Neural-network predictions for possibly hypothetical materials (not calculations)

Q: What does ML-r2SCAN+rVV10 give for TaTiO3 (tantalum titanium oxide) (Pnma)?
A: The bulk modulus is 228 GPa.

Task: estimate the ML-r²SCAN result for Ba3Rh4Sn4 intermetallic (R-3).
Answer: estimated VBM–CBM gap 0.00 eV

Task: estimate the ML-r²SCAN result for ScTaCo2Sb2 (scandium tantalum cobalt antimonide) (Pmn21) (remark: without LO-TO splitting).
Answer: ω_max(Γ) 294 cm-1

Q: What does ML-HSE give for the point defect N(Ge) in chalcopyrite GeN2Zn (remark: further charges may be stable)?
A: The charge-state transition level (0/−1) referenced to the VBM is 2.62 eV.

Task: estimate the ML-r2SCAN+U result for In2Mo7PtO19 (indium molybdenum platinum oxide) (F-43m) (remark: without LO-TO splitting).
Answer: ω_max(Γ) 828 cm-1

Task: estimate the ML model of a dielectric-dependent hybrid with spin–orbit coupling result for BaZrO3/YInO3 on PbSnO3(001) (remark: this method failed a lab check).
Answer: ΔEc (YInO3 relative to BaZrO3) -0.05 eV

Q: What does ML-GGA-PBEsol give for the (010) surface of V4Rh3Pt2 intermetallic (C2/m)?
A: The work function Φ is 4.65 eV.

Q: What does an ML model of a dielectric-dependent hybrid with spin–orbit coupling give for a NaNbO3/Ca0.5Pb0.5Sn0.75Ge0.25O3 heterostructure grown on SrTiO3(001) (remark: this method failed a lab check)?
A: The ΔEc (Ca0.5Pb0.5Sn0.75Ge0.25O3 relative to NaNbO3) is 0.70 eV.

Q: What does ML-r²SCAN give for TiNb2MoO10 (P21212)?
A: The estimated VBM–CBM gap is 2.21 eV.

Q: What does ML-r2SCAN+rVV10 with HSE06 band edges give for the cubic Y2O3(110)/monoclinic ZnSiO3(110) interface?
A: The ΔEv (Y2O3 relative to ZnSiO3) is 0.72 eV.

Task: estimate the ML-HSE result for Fr3KO6Te2 (P-1).
Answer: estimated VBM–CBM gap 4.59 eV

Task: estimate the ML-HSE result for Mg3Zr5Se2O11 (Pnma).
Answer: E_f -3.04 eV per atom

Task: estimate the ML-r2SCAN with HSE06 band edges result for Ga on Si's site in KGaSiO4 (I-4) (remark: further charges may be stable).
Answer: charge-state transition level (0/−1) referenced to the VBM 2.24 eV

Q: What does ML-r²SCAN give for Au9Cu14In7La6Nb2 (P-4m2)?
A: The bulk modulus is 100 GPa.

Q: What does ML-r2SCAN+rVV10 give for a Sb(0001) contact to monolayer ZrS2?
A: The unrelaxed W_sep is 0.28 J m-2.

Task: estimate the ML-r²SCAN result for NbH2/InAs(110).
Answer: interfacial energy γ 1.08 J m-2

Q: What does ML-r2SCAN+rVV10 give for a Nb2CS2 contact to monolayer PbI2?
A: The unrelaxed W_sep is 0.21 J m-2.

Task: estimate the ML-r2SCAN with HSE06's shift result for a-Hf0.29Te0.25Zr0.24Al0.22O1.89 (remark: a learned potential made the glass; this method failed a lab check).
Answer: estimated Tauc bandgap Eg 4.24 eV

Task: estimate the ML-r²SCAN result for Cd2ZnBeS4 (cadmium zinc beryllium sulfide) (I4/mmm).
Answer: effective mass of a hole (m*h) 0.76 m₀

Task: estimate the ML-DD-RSH-CAM result for Cu on Sr's site in SrAl2O4 (P21) (remark: further charges may be stable).
Answer: charge-state transition level (+1/0) referenced to the VBM 1.65 eV

Task: estimate the ML-r2SCANh result for HfO12P3V (R-3).
Answer: total (electronic + ionic) dielectric constant 16.0

Q: What does ML-r²SCAN give for Ni9CuSb2 (Amm2)?
A: The shear modulus G is 70 GPa.

Q: What does ML-r2SCAN+rVV10 give for the S2SeSr6Te3(100) surface (C2/m) (from the bulk band edges)?
A: The ionisation energy is 4.58 eV.

Task: estimate the ML-HSE result for CdF2·2H2O (C2221).
Answer: estimated VBM–CBM gap 5.60 eV